Surrogate-model predictions

ML-predicted HSE06 gives a Ti atom occupying an Al site beside P in place of one N atom in 2H-AlN (remark: shallow levels aren't counted) a position of the +2/+1 level above the VBM of 0.22 eV.

estimated r2SCAN predicts that interstitial Pd atoms, q = +2 in BN (hexagonal) has an activation energy for migration of 0.43 eV.